These calculated values have been blurred a little, so none is exact

- silicon, nearest-neighbor pair of Pt at a Si site and N at a Si site: approximate HSE06 binding energy in the neutral charge state 1.35 eV
- α-quartz SiO2 (space group P3221), Na at an interstitial site next to one Hf atom in place of a host Si atom: approximate HSE06 charge-neutral pair binding energy 0.78 eV
- Hf0.5Zr0.5O2 in hafnia's polar orthorhombic form, with Hf and Zr in alternate (001) planes, 1NN complex of Ti at a site normally held by Hf with the La-on-Zr substitution: approximate HSE06 neutral-state association energy 0.52 eV
- monoclinic HfO2 (space group P21/c), complex of a barium atom occupying a hafnium site and a F_i interstitial: approximate HSE06 (remark: Ba_Hf–F_i can rearrange into a lower defect; F_i can rearrange into a lower defect) binding energy for E_F pinned at the conduction band's bottom 0.76 eV
- cubic Y2O3, 1NN complex of an extra H atom between lattice sites with the N_O substitutional defect: approximate HSE06 binding energy (positive if they attract) (N_O(-1) + H_i(+1) → N_O–H_i(0)) 2.36 eV
- corundum (Al2O3), nearest-neighbour pair of C substituting for O and F occupying one O site: approximate HSE06 (remark: C_O–F_O(+5) may not be converged; C_O–F_O(+4) may not be converged; the host may rearrange around C_O–F_O(+5)) +5/+4 charge-state transition energy above the VBM 0.53 eV
- monoclinic ZrO2 (space group P21/c), nearest-neighbor pair of a niobium atom occupying a zirconium site and fluorine in place of one oxygen atom: approximate HSE06 pair binding energy for a Fermi level at the conduction band's bottom 0.47 eV
- wurtzite AlN (space group P63mc), lithium at an aluminum site next to oxygen on the nitrogen site: approximate HSE06 energy lowering upon pairing, Li_Al(0) + O_N(+1) → Li_Al–O_N(+1) 1.26 eV
- HfSiO4 (space group I41/amd), P occupying one Si site paired with Y occupying one Hf site at nearest-neighbour distance: approximate HSE06 binding energy (positive if they attract) (between neutral defects) 6.57 eV
- GeO2 (space group P3121), Na interstitial with charge +1, α-quartz: approximate r2SCAN (remark: 1 of the search's elastic bands or relaxations gave no result, which could hide a lower path) kinetic barrier to long-range diffusion (along [0 0 1]) 0.36 eV
- zinc-blende InP, O_P-Zn_In complex: approximate HSE06 reaction energy gain for O_P(+1) + Zn_In(-1) → O_P–Zn_In(0) 0.61 eV
- wurtzite GaN (space group P63mc), Mn occupying one Ga site adjacent to an interstitial F atom: approximate HSE06 (remark: Mn_Ga–F_i can rearrange into a lower defect; F_i can rearrange into a lower defect) neutral complex dissociation energy 1.33 eV
- WS2 (space group P63/mmc), Ge_int carrying total charge +2, bulk 2H: approximate r2SCAN (remark: r2SCAN's barrier changed by -0.18 eV from the smaller supercell to the larger, so it may not be converged in the cell's size) migration barrier (within the (0 0 1) plane) 1.48 eV
- hexagonal La2O3, V_O defect adjacent to H at an interstitial site: approximate HSE06 energy lowering upon pairing, v_O(+2) + H_i(+1) → v_O–H_i(+3) -0.39 eV
- bixbyite In2O3 (space group Ia-3), W_In-Zn_In complex: approximate HSE06 binding energy with pair and constituents neutral 3.49 eV
- GaP (space group F-43m), substitutional Sc on the Ga sublattice diffusing with a Ga vacancy in the -3 charge state, zinc-blende: approximate r2SCAN hopping barrier for long-range diffusion (in all three dimensions) 2.25 eV
- crystalline InGaZnO4, with Ga and Zn ordered in rows, Hf_In substitution paired with Mg in place of one Zn atom: approximate HSE06 reaction energy gain for Hf_In(+1) + Mg_Zn(0) → Hf_In–Mg_Zn(+1) -0.07 eV
- tetragonal SrTiO3 (space group I4/mcm), F_O-Mg_Ti pair: approximate HSE06 (remark: sensitive to the host's soft mode; the perfect host can distort, which the reference lacks; the host may rearrange around F_O–Mg_Ti(+1)) E_C − ε(+1/-1) 2.92 eV
- diamond, Si_C substitutional defect and a vacancy on the C sublattice on neighbouring sites: approximate HSE06 binding energy (positive if they attract) (between neutral defects) 5.26 eV
- 4H-carborundum, complex formed by a boron dopant on a carbon site and a vanadium dopant on a silicon site: approximate HSE06 binding energy E_b ((B_C–vanadium_Si)′′ formed from B_C′ + vanadium_Si′, positive means attraction) -0.5 eV
- Ga2O3, Mo_int(+4), β-phase, unpaired electrons: 2: approximate HSE06 (remark: r2SCAN's barrier changed by +0.31 eV from the smaller supercell to the larger, so it may not be converged in the cell's size; In r2SCAN a form with the displaced host atom further from the guest, or the host further rearranged, lies up to 0.3 eV below the lowest compact form) diffusion barrier (along [0 0 1]) 1.77 eV
- YF3, S interstitial with charge -2, orthorhombic: approximate HSE06 diffusion barrier (within the (1 0 0) plane) 1.28 eV
- anatase TiO2, Al on the Ti site paired with an Y_Ti substitution: approximate HSE06 (remark: the host may rearrange around Al_Ti–Y_Ti(+1); a lower state of Al_Ti–Y_Ti(+1) may be missing) energy of the +1/0 transition above the valence band top 0.88 eV
- zinc-blende CdTe, In substituting for Cd and an empty Te lattice site on neighbouring sites: approximate HSE06 binding energy when E_F lies at the valence band's top -1.07 eV